ZnAl₆Si₂ in C2/m, #12 | ML-r2SCAN (remark: probably metallic, and in good metals electrons carry most of the heat) | minimum lattice thermal conductivity 1.07 W/(m K)
TlHgAs₃S₆ in P31c, #159 | ML-r2SCAN | vibrational free energy (298 K) -36 meV/atom
BaAl2Te2Se2 in Cccm | ML-r²SCAN+rVV10 | hydrostatic bulk modulus 27 GPa
Ta₅VRh₂ in P4̄m2, #115 | ML-r2SCAN | elastic constant (C12) 121 GPa
CsScH₂As₂O₈ in C2/c, #15, evaluated at temperature T = 300 K | ML-r2SCAN | lattice thermal diffusivity 0.62 mm²/s
BiF₃ in Cmcm, #63 | ML-r2SCAN | electron Frohlich coupling 5.4
Ba₂Mg in P4/mmm, #123 | ML-r2SCAN | interband ε2 (0.5 eV) 41.9
Hf₁₀Mg₅Sc₃Zn₁₂Pd₁₈ in P3̄m1, #164 | ML-r2SCAN | daylight through a 10 nm film 32.1 %